# ML estimates (not first-principles results)

LaOF(100) [P4/nmm]/BaSnO3(110) [Pm-3m] interface, coincidence cell 4
functional: ML-r2SCAN+rVV10
remark: this method failed a lab check
work of interfacial separation: 1.31 J/m²

K3Ho2Ag6Sb3S3O24 in P-1, K vacancy
functional: ML-HSE06
remark: further charges may be stable; 4f levels left out
acceptor ionization energy (0/-): 0.47 eV